Please note that all values here are machine-learned estimates of the indicated method's results, not actual calculations or measurements. Some random noise has been added.

If you need the segregation energy for one sodium atom in an interstitial position at the plane of contact between ScPt (relaxed from COD 1523662) and SiGe(001) (remark: an idealized interface), ML-r2SCAN gives about -0.5 eV.
The ML-r2SCAN value of the segregation energy for the Nb_i defect at the buried interface of VIr$_{3}$-covered silicon(111) (remark: an idealized interface) is -2.5 eV.
Here the segregation energy per dopant atom for titanium monoantimonide (relaxed from COD 1531830) on silicon(001) with substitutional carbon at the interface (remark: an idealized interface) is given by ML-r2SCAN as about -0.5 eV.
With ML-r2SCAN, the interfacial dopant segregation energy for Ni$_{3}$Ge (Cu3Au type) on germanium(111) with zinc substituting for Ge at the interface (remark: an idealized interface) is -0.64 eV.
This section concerns rhodium silicide (FeSi type) on silicon(110) with the platinum interstitial at the interface (remark: an idealized interface), whose segregation energy per dopant atom in ML-r2SCAN is about -2.0 eV.
[ML-r2SCAN] The interface segregation energy (lowest-energy interface site minus semiconductor bulk site) for molybdenum (bcc) on silicon(111) with substitutional indium at the interface (remark: an idealized interface) is -1.27 eV.
Based on ML-r2SCAN, the minimum segregation energy (interface minus semiconductor interior, at the most favourable site) for the indium-on-Si substitution at the interface between Zr$_{3}$Au (relaxed from COD 1510331) and silicon(110) (remark: an idealized interface) is estimated at -1.70 eV.
For a system consisting of one silver atom in an interstitial position at the silicon(001) face beneath a layer of Hf$_{5}$Ge$_{3}$ (remark: an idealized interface), the ML-r2SCAN minimum segregation energy (interface minus semiconductor interior, at the most favourable site) is -2.4 eV.
The ML-r2SCAN functional places the segregation energy (best interface site versus semiconductor bulk, negative values favour pile-up) for the scandium interstitial at the silicon(110) face beneath a layer of platinum dialuminide (remark: an idealized interface) at -2.8 eV.
Using ML-r2SCAN, we find that the dopant segregation energy (best interface site relative to the semiconductor interior, negative if the interface is preferred) for iron at an interstitial site at the silicon(001) face beneath a layer of Er$_{5}$Si$_{3}$ (Mn5Si3 type) (remark: an idealized interface) is about -1.7 eV.
The dopant segregation energy (positive if the dopant prefers the semiconductor interior to every interface site) that ML-r2SCAN assigns to an interstitial chromium atom in the interfacial region of Pt$_{3}$Si/SiGe(001) (remark: an idealized interface) is -1.5 eV.
Modelling the titanium nitride (rock salt)/silicon(110) heterointerface hosting an extra ruthenium atom between lattice sites (remark: an idealized interface) with ML-r2SCAN, one finds that the segregation energy (best interface site versus semiconductor bulk, negative values favour pile-up) is -3.0 eV.
